# Predictions of a model fitted to DFT for real and hypothetical materials

When AlOZr (P-1, No. 2) is calculated with ML-DFT-r2SCAN, the predicted band gap is 0.00 eV.

When B$_{8}$Cr$_{4}$Ni$_{3}$Ti$_{2}$ (P4/nmm, No. 129) is calculated with ML-DFT-r2SCAN, the formation energy is -0.56 eV per atom.

We ran an ML model of a dielectric-dependent hybrid+SOC on NaTaO3/YLuO3 on CaZrO3(001) (remark: this method failed a lab check) and found that its hole barrier from the first layer into the second is -0.49 eV.

When VIr on GaN(000-1) is calculated with ML-DFT-r2SCAN, the interface energy is 1.06 J/m².